Estimates, from a fitted model

entry: P0.99Se0.01 (Cmce) | ML-estimated work function | 4.18 eV